Predictions of a model fitted to DFT for possibly hypothetical materials

## In₀.₅₆₂₅Ga₀.₄₃₇₅As/GaAs heterostructure, coherently strained to (001)-oriented InP
ML-HSE06 + spin-orbit coupling results
remark: this method failed a lab check
conduction band offset ΔE_c (positive if lower in In₀.₅₆₂₅Ga₀.₄₃₇₅As): 0.24 eV

## In0.25Ga0.75As0.625Sb0.375/Al0.25Ga0.75Sb on InAs0.625P0.375(001)
ML-HSE06 + spin-orbit coupling results
remark: this method failed a lab check
conduction band offset ΔE_c (positive if lower in In₀.₂₅Ga₀.₇₅As₀.₆₂₅Sb₀.₃₇₅): 0.81 eV

## Al₀.₀₆₂₅Ga₀.₉₃₇₅Sb/GaAs₀.₂₅Sb₀.₇₅ heterostructure, coherently strained to (001)-oriented In₀.₆₂₅Al₀.₃₇₅As
ML-HSE06 + spin-orbit coupling results
remark: this method failed a lab check
conduction band offset ΔE_c (positive if lower in Al₀.₀₆₂₅Ga₀.₉₃₇₅Sb): -0.28 eV

## InAs/In₀.₂₅Al₀.₇₅As₀.₁₈₇₅Sb₀.₈₁₂₅ heterostructure, coherently strained to (001)-oriented GaSb
ML-HSE06 + spin-orbit coupling results
remark: this method failed a lab check
conduction band offset ΔE_c (positive if lower in InAs): 1.40 eV

## ZnSe₀.₆₈₇₅Te₀.₃₁₂₅/In₀.₈₇₅Al₀.₁₂₅As heterostructure, coherently strained to (110)-oriented In₀.₁₂₅Al₀.₈₇₅Sb
ML-HSE06 + spin-orbit coupling results
remark: this method failed a lab check
conduction band offset ΔE_c (positive if lower in ZnSe₀.₆₈₇₅Te₀.₃₁₂₅): -0.52 eV

## GaAs₀.₅P₀.₅/GaAs₀.₁₂₅P₀.₈₇₅ heterostructure, coherently strained to (001)-oriented InP
ML-HSE06 + spin-orbit coupling results
remark: this method failed a lab check
conduction band offset ΔE_c (positive if lower in GaAs₀.₅P₀.₅): -0.09 eV

## GaP0.25Sb0.75/In0.5Al0.5As on InAs0.6875Sb0.3125(001)
ML-HSE06 + spin-orbit coupling results
remark: this method failed a lab check
conduction band offset ΔE_c (positive if lower in GaP₀.₂₅Sb₀.₇₅): -0.03 eV

## Cd₀.₂₅Mg₀.₇₅Se/In₀.₈₇₅Ga₀.₁₂₅As₀.₄₃₇₅P₀.₅₆₂₅ heterostructure, coherently strained to (001)-oriented Hg₀.₂₅Mg₀.₇₅Se
ML-HSE06 + spin-orbit coupling results
remark: this method failed a lab check
conduction band offset ΔE_c (positive if lower in Cd₀.₂₅Mg₀.₇₅Se): -0.69 eV

## AlAs₀.₂₅Sb₀.₇₅/InSb heterostructure, coherently strained to (001)-oriented InP
ML-HSE06 + spin-orbit coupling results
remark: this method failed a lab check
conduction band offset ΔE_c (positive if lower in AlAs₀.₂₅Sb₀.₇₅): -0.48 eV

## Mg0.1875Cd0.125Zn0.6875O/In0.3125Al0.6875N on GaN(10−10)
ML-HSE06 + spin-orbit coupling results
remark: this method failed a lab check
conduction band offset ΔE_c (positive if lower in Mg₀.₁₈₇₅Cd₀.₁₂₅Zn₀.₆₈₇₅O): 0.23 eV

## GaAs/In₀.₂₅Al₀.₇₅P heterostructure, coherently strained to (001)-oriented InP
ML-HSE06 + spin-orbit coupling results
remark: this method failed a lab check
conduction band offset ΔE_c (positive if lower in GaAs): 0.23 eV

## InAs₀.₉₃₇₅Sb₀.₀₆₂₅/In₀.₅Al₀.₅As heterostructure, coherently strained to (001)-oriented InP
ML-HSE06 + spin-orbit coupling results
remark: this method failed a lab check
conduction band offset ΔE_c (positive if lower in InAs₀.₉₃₇₅Sb₀.₀₆₂₅): 0.70 eV

## GaAs/InAs₀.₅P₀.₅ heterostructure, coherently strained to (001)-oriented GaAs
ML-HSE06 + spin-orbit coupling results
remark: this method failed a lab check
conduction band offset ΔE_c (positive if lower in GaAs): -0.35 eV

## Zn0.75Mg0.25S0.0625Te0.9375/Cd0.6875Mg0.3125S0.9375Te0.0625 on ZnSe(110)
ML-HSE06 + spin-orbit coupling results
remark: this method failed a lab check
conduction band offset ΔE_c (positive if lower in Zn₀.₇₅Mg₀.₂₅S₀.₀₆₂₅Te₀.₉₃₇₅): -0.71 eV

## In₀.₃₇₅Al₀.₆₂₅P/AlAs₀.₇₅P₀.₂₅ heterostructure, coherently strained to (001)-oriented GaAs
ML-HSE06 + spin-orbit coupling results
remark: this method failed a lab check
conduction band offset ΔE_c (positive if lower in In₀.₃₇₅Al₀.₆₂₅P): -0.03 eV

## In₀.₅₆₂₅Al₀.₄₃₇₅P/Al₀.₂₅Ga₀.₇₅As₀.₅₆₂₅Sb₀.₄₃₇₅ heterostructure, coherently strained to (001)-oriented Si₀.₀₃Ge₀.₉₇
ML-HSE06 + spin-orbit coupling results
remark: this method failed a lab check
conduction band offset ΔE_c (positive if lower in In₀.₅₆₂₅Al₀.₄₃₇₅P): 0.14 eV

## Hg0.0625Mg0.9375S0.375Se0.625/In0.375Ga0.625As on InP(001)
ML-HSE06 + spin-orbit coupling results
remark: this method failed a lab check
conduction band offset ΔE_c (positive if lower in Hg₀.₀₆₂₅Mg₀.₉₃₇₅S₀.₃₇₅Se₀.₆₂₅): -0.79 eV

## In₀.₉₃₇₅Ga₀.₀₆₂₅As/In₀.₁₈₇₅Al₀.₈₁₂₅Sb heterostructure, coherently strained to (001)-oriented InAs₀.₂₅P₀.₇₅
ML-HSE06 + spin-orbit coupling results
remark: this method failed a lab check
conduction band offset ΔE_c (positive if lower in In₀.₉₃₇₅Ga₀.₀₆₂₅As): 1.09 eV

## Cd₀.₂₅Zn₀.₇₅O/GaN heterostructure, coherently strained to (0001)-oriented Cd₀.₂₅Zn₀.₇₅O
ML-HSE06 + spin-orbit coupling results
remark: this method failed a lab check
conduction band offset ΔE_c (positive if lower in Cd₀.₂₅Zn₀.₇₅O): 0.73 eV

## In0.5625Al0.4375As0.125P0.875/InP on GaAs(001)
ML-HSE06 + spin-orbit coupling results
remark: this method failed a lab check
conduction band offset ΔE_c (positive if lower in In₀.₅₆₂₅Al₀.₄₃₇₅As₀.₁₂₅P₀.₈₇₅): -0.42 eV

## ZnSe₀.₁₂₅Te₀.₈₇₅/MgS₀.₅Se₀.₀₆₂₅Te₀.₄₃₇₅ heterostructure, coherently strained to (001)-oriented AlSb
ML-HSE06 + spin-orbit coupling results
remark: this method failed a lab check
conduction band offset ΔE_c (positive if lower in ZnSe₀.₁₂₅Te₀.₈₇₅): 0.20 eV

## Si₀.₂₅Ge₀.₇₅/Si₀.₄₃₇₅Ge₀.₅₆₂₅ heterostructure, coherently strained to (001)-oriented Ge
ML-HSE06 + spin-orbit coupling results
remark: this method failed a lab check
conduction band offset ΔE_c (positive if lower in Si₀.₂₅Ge₀.₇₅): -0.21 eV

## In₀.₈₁₂₅Al₀.₁₈₇₅P₀.₈₁₂₅Sb₀.₁₈₇₅/In₀.₁₂₅Al₀.₃₁₂₅Ga₀.₅₆₂₅Sb heterostructure, coherently strained to (001)-oriented InAs
ML-HSE06 + spin-orbit coupling results
remark: this method failed a lab check
conduction band offset ΔE_c (positive if lower in In₀.₈₁₂₅Al₀.₁₈₇₅P₀.₈₁₂₅Sb₀.₁₈₇₅): 0.59 eV

## In₀.₃₁₂₅Al₀.₆₈₇₅P/GaP₀.₅Sb₀.₅ heterostructure, coherently strained to (001)-oriented In₀.₂₅Ga₀.₇₅P
ML-HSE06 + spin-orbit coupling results
remark: this method failed a lab check
conduction band offset ΔE_c (positive if lower in In₀.₃₁₂₅Al₀.₆₈₇₅P): 0.22 eV